Task: estimate the ML-r2SCAN+rVV10 with HSE06 band edges result for a film of orthorhombic InPO4(011) on rock-salt TmN(100) (remark: 4f levels left out).
Answer: valence offset (film less substrate) -3.05 eV